We used a machine-learned model to estimate what the named method would give for every value below; these are not calculations or measurements. Some random noise has been added.

The value we adopt for the surrogate DFT-r2SCAN relaxed work of separation (impurity left on the energetically preferred surface) of a layer of Ag(001) on a substrate of NbSi$_{2}$(11$\bar{2}$1) (C40 type) with carbon at an areal density of 12.1 nm^-2 sandwiched between them (remark: not checked against measurements) is 0.6 J m-2.
Based on surrogate DFT-r2SCAN, the interfacial work of separation (both surfaces relaxed, impurity retained by the one that binds it more strongly) for a film of Sn(100) on SiO$_{2}$(111) (α-cristobalite structure) with 12.4 zirconium atoms per square nanometre at the interface (remark: not checked against measurements) is estimated at 1.60 J m-2.
Modelling the (V$_{Cu}$–Sn$_{Cu}$) defect complex in cuprite cuprous oxide with surrogate DFT-HSE06, one finds that the complex binding energy for neutral pair from neutral constituents (energy cost of separating the pair) is about 2.1 eV.
In this work, the complex binding energy for neutral pair from neutral constituents (isolated defects minus complex) for the Nb_i–Pd_i center in diamond cubic Si at the surrogate DFT-HSE06 level is 1.5 eV.
Going by surrogate DFT-r2SCAN, the dopant segregation energy for substitutional germanium at the Si(001) face beneath a layer of Ti$_{3}$Cu$_{4}$ (remark: an idealized interface) should be 0.08 eV.
We consider an interface holding an amount of hydrogen equivalent to 1.27 ML between Zr(0001) and TiSi(110) (FeB type) (remark: this method has passed no lab check, and failed one on pairs that react), for which the surrogate r2SCAN+rVV10 work of separation after relaxation is 2.8 J m-2.
As for titanium at an interstitial site where BaGe meets Si(001) (remark: an idealized interface), the segregation energy (final minus initial energy as the dopant leaves the semiconductor interior for the best interface site) with surrogate DFT-r2SCAN comes out at -0.63 eV.
